Estimates, from a fitted model

Columns: ML-estimated melting point [K]; ML-estimated volume per atom [Å³]; ML-estimated formation enthalpy [eV/atom]
K6Hg2OsI14 = 624 41 -0.92
Tm26Pd8Sn9 = 1587 25 -0.85
CMg2O4 [Pnma] = 1610 9.7 -2.57
Tb3S4 [I-43d] = 2207 21 -2.33
Cd6Pr = 1019 23 -0.25
CsAl = 695 45 -0.02
Er3Pt5 = 2240 18.5 -1.10
CuSbPd = 1081 16.8 -0.32
BaMg(CN2)2 [Cmcm] = 1279 14.2 -0.75
C6Br6 = 574 21 0.10
LiLuI4 = 926 36 -1.48
Ti4NiO9 = 1874 10.9 -2.97
CrSnPt = 1397 19.4 -0.34
Yb2Pd = 1077 27 -0.64
V3Cr2Se2 = 1672 14.5 -0.52
BeCu2In = 1140 13.2 -0.02
La2Sn [Pnma] = 1797 34 -0.72
Nd2Ho = 1327 33 -0.06
Co2O = 1550 10.4 -0.69
Mn0.11Co0.89 [Fm-3m] = 1630 11.5 -0.04
As2Se5 = 512 27 -0.08
CdGa2GeSe6 = 1097 26 -0.64
Hg2SO = 847 20 -0.42
ScN2 [Fd-3m] = 1981 10.0 -1.14
Dy2Hf2S7 = 1859 21 -2.05
TaCu = 1705 15.0 0.01
Sr9Au2O12 [Pnma] = 1940 15.8 -2.53
Al0.988Sb0.012 = 912 16.8 -0.06
Pr2ZnO4 = 1852 14.3 -3.15
HoFe6Sb6 = 1369 18.0 -0.22
Al4OBr6 = 582 29 -1.38
EuMoO4 = 1666 13.9 -2.76